Estimates, from a fitted model

Columns: ML-estimated E_g [electron-volts]; ML-estimated formation energy [eV per atom]
Lu2Se3 (R-3c): 2.46 -2.0
Ni4Sr5O8Cl2: 1.79 -2.3
KGeIO6: 3.96 -1.2
LiGa3P5Au3S22: 2.44 -0.43
Dy8Sb2Se15: 1.24 -1.7
RbAlZn2WSe6: 2.31 -0.9
Li2TeBr6: 2.46 -1.0
ZrBeS3: 2.20 -1.5
Cu4Y7Te6H3O28: 2.69 -2.2
Na5CsTe3 (P4_2/mnm): 2.59 -1.1
CeCuTe2Se7: 1.00 -0.57
Tl2Dy3MgCsSe7: 1.83 -1.6
K2NiC4N4: 3.42 -0.16
Li4ZrSe4: 2.60 -1.4
NbK7As2Sb2: 1.11 -0.57
CsCu2BBr2O3 (R32): 2.93 -1.5
BaLi3Lu2Sc3S10: 2.48 -2.1
Pb0.91Cu0.09Se: 0.44 -0.48
Cu1.7Ag0.3ZnSnSe4: 1.00 -0.48
RbScGe2O6: 5.08 -2.5
ZnSnCu1.8Ag0.2Se4: 1.00 -0.48
Ru11Si19: 0.77 -0.53
EuK0.8Cu1.2SnSe4: 1.67 -1.1
double perovskite BiNaCs2Br6: 2.62 -1.5